Machine-learning estimates for materials that may not exist (not simulated directly).

ML-r2SCAN+rVV10 run on HgCdTe2(001) (P-4m2) [zincblende (100)]/holmium(0001) (P63/mmc) junction (remark: this method failed a lab check) finished: ideal work of separation (W_sep) = 2.1 J/m^2
ML-r2SCAN+rVV10 run on MgBe2N2(10-11) (P-3m1)/sodium(100) (Im-3m) junction (remark: this method failed a lab check) finished: ideal work of separation (W_sep) = 0.4 J/m^2